Rough figures, taken from calculations and perturbed at random

With approximate HSE06, we obtain for P occupying one Ge site as a nearest neighbour of the Sn-on-Ge substitution in Ge-I a binding energy with the Fermi level at the valence band's top of 0.1 eV. Calculations on B at a C site next to a Mg_Si substitution in 4H-SiC with approximate HSE06 (remark: B_C–Mg_Si can rearrange into a lower defect) yield a binding energy of the pair in charge state -3 of -1.62 eV. With approximate HSE06, we obtain for a vacancy of Zn next to a vacancy of Zn in InGaZnO4 in P2/m (an ordered alloy) (remark: v_Zn–v_Zn(0) can rearrange into a lower defect; v_Zn–v_Zn can rearrange into a lower defect; the host may rearrange around v_Zn(0)) a binding energy (positive if they attract) (between neutral defects) of 2.26 eV. Calculations on a strontium atom occupying a zirconium site next to substitutional strontium on the zirconium sublattice in m-ZrO2 with approximate HSE06 (remark: the host may rearrange around Sr_Zr–Sr_Zr(-2); the host may rearrange around Sr_Zr(0)) yield a binding energy for Sr_Zr(-2) + Sr_Zr(0) → Sr_Zr–Sr_Zr(-2) of 0.99 eV. With approximate HSE06, we obtain for a single Hf atom replacing In immediately neighbouring one Ti atom in place of a host In atom in bixbyite In2O3 a neutral complex dissociation energy of -0.31 eV. With approximate HSE06, we obtain for P replacing a Si atom next to interstitial O in β-Si3N4 (remark: the host may rearrange around P_Si–O_i(-3); the host may rearrange around O_i(-2)) a reaction energy gain for P_Si(-1) + O_i(-2) → P_Si–O_i(-3) of 0.3 eV. With approximate HSE06, we obtain for substitutional C on the O sublattice paired with C replacing a Si atom in α-quartz SiO2 in P3221 a binding energy (positive if they attract) (C_O(+1) + C_Si(0) → C_O–C_Si(+1)) of 4.45 eV. Calculations on Ga at an interstitial site in the first coordination shell of substitutional In on the Ga site in β-Ga2O3 with approximate HSE06 yield a binding energy (positive if they attract) (Fermi level at the conduction band's bottom) of 0.42 eV. Calculations on Cu on Ga's site next to In on Ga's site in zinc-blende GaAs with approximate HSE06 yield a defect-pair binding energy for Cu_Ga(-2) + In_Ga(0) → Cu_Ga–In_Ga(-2) of 0.36 eV. With approximate HSE06, we obtain for a vacancy on the Hf site paired with an extra, interstitial H atom in HfO2 in Pca21 (remark: the host may rearrange around v_Hf–H_i(+1); v_Hf(0) can rearrange into a lower defect; the host may rearrange around v_Hf(0); v_Hf can rearrange into a lower defect) an energy lowering upon pairing, v_Hf(0) + H_i(+1) → v_Hf–H_i(+1) of 1.72 eV. Calculations on the nearest-neighbour configuration of one Ga atom in place of a host Zn atom and a single Na atom replacing Zn in wurtzite ZnO in P63mc with approximate HSE06 (remark: a level of Na_Zn may be missing) yield a binding energy with the Fermi level at mid-gap of 0.78 eV. Calculations on a nearest-neighbor pair of Te substituting for Si and a Sb_Si substitution in diamond cubic Si with approximate HSE06 yield a pair binding energy at total charge +1 of 0.36 eV. Calculations on a nearest-neighbor pair of an iron atom occupying a gallium site and cadmium on the gallium site in wurtzite GaN with approximate HSE06 yield a binding energy of the complex formed via Cd_Ga(0) + Fe_Ga(0) → Cd_Ga–Fe_Ga(0) of 0.15 eV. Calculations on the As_B-V_B pair in zinc-blende BAs with approximate HSE06 yield a binding energy (positive if they attract) (As_B(+2) + v_B(-1) → As_B–v_B(+1)) of 1.52 eV. Calculations on a complex of Ga replacing a Ti atom and a H interstitial in rutile TiO2 with approximate HSE06 (remark: sensitive to the host's soft mode) yield a neutral-state association energy of 2.83 eV. Calculations on F on O's site next to La on Sr's site in tetragonal SrTiO3 in I4/mcm with approximate HSE06 (remark: sensitive to the host's soft mode; the perfect host can distort, which the reference lacks) yield a binding energy (positive if they attract) (Fermi level at mid-gap) of 0.02 eV.